Estimated by a model fitted to DFT

| formula | theory | remark | work of separation W_sep [J/m^2] |
|---|---|---|---|
| film of AlSb(110) on Sr2GeSe4(010) | surrogate r2SCAN+rVV10 | - | 0.81 |
| Pm-3m PrHg(110) on P-6m2 TaN(10-11) | surrogate r2SCAN+rVV10 | - | 2.87 |
| film of Pt3Sn(111) on rock salt-type HfC(110) | surrogate r2SCAN+rVV10 | this method has passed no lab check, and failed one on pairs that react | 4.09 |
| Fm-3m VH2(111) on P6322 Ni3N(0001) | surrogate r2SCAN+rVV10 | - | 3.45 |
| film of Bi2Se3(0001) on K2S3(110) | surrogate r2SCAN+rVV10 | - | 0.23 |
| film of Sb2Te3(0001) on cubic C(111) | surrogate r2SCAN+rVV10 | - | 1.47 |
| film of Ta(110) on KH(110) | surrogate r2SCAN+rVV10 | this method failed a lab check: work of separation | 1.12 |
| film of YMg(110) on Nb2Se(100) | surrogate r2SCAN+rVV10 | - | 2.1 |
| film of Tl(0001) on zircon-type ScPO4(100) | surrogate r2SCAN+rVV10 | this method failed a lab check: a work of adhesion's change between two substrates | 0.45 |
| film of Nb(110) on ZrTe3(001) | surrogate r2SCAN+rVV10 | - | 2.02 |
| I4/mcm Mo5Ge3(101) on Pm-3m ZrIr3(111) | surrogate r2SCAN+rVV10 | - | 4.37 |
| film of V(100) on YIr2(110) | surrogate r2SCAN+rVV10 | - | 5.07 |
| film of hexagonal La(0001) on Co2AlSi2(11-20) | surrogate r2SCAN+rVV10 | - | 2.82 |
| film of BiAlO3(11-20) on SrTa2O6(100) | surrogate r2SCAN+rVV10 | - | 2.51 |
| film of La(111) on wurtzite-type AlN(11−20) | surrogate r2SCAN+rVV10 | this method failed its lab check | 2.09 |
| film of Pt(001) on anti-CdI2-type Nb2C(0001) | surrogate r2SCAN+rVV10 | this method has passed no lab check, and failed one on pairs that react | 6.56 |
| film of Pd(110) on Gd3BiO3(100) | surrogate r2SCAN+rVV10 | this method failed a lab check: work of separation | 2.88 |
| film of Ni5Ge3(100) on InSe(0001) [P-6m2] | surrogate r2SCAN+rVV10 | this method failed a lab check: work of separation | 0.89 |
| film of Sr4P2O(001) on BaTe(100) | surrogate r2SCAN+rVV10 | - | 0.99 |
| film of TlCl(110) on Sr2PdO3(001) | surrogate r2SCAN+rVV10 | - | 0.52 |
| film of Ti2AlN(0001) on Hf5Te4(100) | surrogate r2SCAN+rVV10 | - | 2.06 |
| Fm-3m VH2(110) on I-42d CuGaS2(101) | surrogate r2SCAN+rVV10 | this method failed a lab check: work of separation | 1.31 |
| P-6m2 NbN(10-12) on Pnma Ni2Si(001) | surrogate r2SCAN+rVV10 | - | 4.14 |
| film of NbP(101) on Be(0001) | surrogate r2SCAN+rVV10 | - | 2.8 |